Calculated results with some random noise added

approximate HSE predicts that N-site P paired with Ga-site Sc (P_N–Sc_Ga) in wurtzite gallium(III) nitride (remark: P_N–Sc_Ga(+6) can rearrange into a lower defect; P_N–Sc_Ga(+6) may not be converged) has a binding energy of the complex (Fermi level at the valence band maximum, > 0 is attractive) of 0.08 eV.

approximate HSE gives Si-site Ga paired with Li at an interstitial site (Ga_Si–Li_i) in α-quartz silicon dioxide (space group P3_221) (remark: Ga_Si–Li_i can rearrange into a lower defect) a binding energy of the complex (Ga_Si (q = 0) + Li_i (q = +1) ⇌ (Ga_Si–Li_i) (q = +1), > 0 is attractive) of 0.83 eV.

approximate HSE predicts that O-site C paired with O-site C (C_O–C_O) in alpha-aluminum oxide (remark: a level of C_O–C_O may be missing) has a binding energy of the complex (C_O (q = 0) + C_O (q = 0) ⇌ (C_O–C_O) (q = 0), > 0 is attractive) of 3.49 eV.

approximate HSE gives C-site B paired with F at an interstitial site (B_C–F_i) in 4H-silicon carbide a binding energy of the complex (B_C (q = -1) + F_i (q = -1) ⇌ (B_C–F_i) (q = -2), > 0 is attractive) of -0.21 eV.

approximate HSE predicts that Hf-site La paired with Hf-site Mg (La_Hf–Mg_Hf) in hafnia (space group Pca2_1) (remark: the host may rearrange around Mg_Hf(+1)) has a binding energy of the complex (La_Hf (q = -1) + Mg_Hf (q = +1) ⇌ (La_Hf–Mg_Hf) (q = 0), > 0 is attractive) of 1.36 eV.

approximate HSE gives Zr-site Al paired with O-site Cl (Al_Zr–Cl_O) in monoclinic zirconium dioxide a binding energy of the complex (Al_Zr (q = -1) + Cl_O (q = 0) ⇌ (Al_Zr–Cl_O) (q = -1), > 0 is attractive) of 2 eV.

approximate HSE predicts that C on As's site next to Ga on As's site in zinc-blende GaAs (space group F-43m) has a binding energy of the complex (C_As (q = -1) + Ga_As (q = 0) ⇌ (C_As–Ga_As) (q = -1), > 0 is attractive) of 0.34 eV.

approximate HSE gives As on C's site next to interstitial H in C (space group Fd-3m) (remark: As_C–H_i(+2) is lower with its parts further apart) a binding energy of the complex (As_C (q = +1) + H_i (q = +1) ⇌ (As_C–H_i) (q = +2), > 0 is attractive) of -1.08 eV.

approximate HSE predicts that Zn-site Al paired with Se-site Cl (Al_Zn–Cl_Se) in cubic zinc(II) selenide (remark: the host may rearrange around Al_Zn–Cl_Se(0)) has a binding energy of the complex (Al_Zn (q = +1) + Cl_Se (q = +1) + 2 e⁻ ⇌ (Al_Zn–Cl_Se) (q = 0), > 0 is attractive) of 0.32 eV.

approximate HSE predicts that O-site N paired with an O vacancy (N_O–V_O) in IGZO (space group P2/m) (alloy in an ordered configuration) (remark: N_O–v_O(+6) may not be converged; N_O(+4) may not be converged) has a binding energy of the complex (N_O (q = +4) + V_O (q = +2) ⇌ (N_O–V_O) (q = +6), > 0 is attractive) of -2.19 eV.

approximate HSE predicts that In-site Hf paired with In-site Ti (Hf_In–Ti_In) in bixbyite indium(III) oxide has a binding energy of the complex (neutral defects, > 0 is attractive) of -0.56 eV.

approximate HSE gives Sn on Si's site next to interstitial H in diamond cubic Si (space group Fd-3m) a binding energy of the complex (Sn_Si (q = 0) + H_i (q = -1) ⇌ (Sn_Si–H_i) (q = -1), > 0 is attractive) of 0.09 eV.

approximate HSE predicts that Ga-site Be paired with a Ga vacancy (Be_Ga–V_Ga) in monoclinic gallium(III) oxide (remark: Be_Ga–v_Ga(+1) can rearrange into a lower defect; a lower state of Be_Ga–v_Ga(+1) may be missing; Be_Ga–v_Ga can rearrange into a lower defect; v_Ga(+2) can rearrange into a lower defect; the host may rearrange around v_Ga(+2); v_Ga can rearrange into a lower defect) has a binding energy of the complex (Fermi level at the host's own trapped hole's level, > 0 is attractive) of 0 eV.

approximate HSE predicts that the P–vacancy pair (P_Ge–V_Ge) in alpha-germanium has a binding energy of the complex (P_Ge (q = +1) + V_Ge (q = -2) ⇌ (P_Ge–V_Ge) (q = -1), > 0 is attractive) of 0.73 eV.

approximate HSE gives Ta on Hf's site next to interstitial H in HfZrO4 (space group Pc) (an ordered alloy) a binding energy of the complex (Ta_Hf (q = +1) + H_i (q = +1) ⇌ (Ta_Hf–H_i) (q = +2), > 0 is attractive) of 0.19 eV.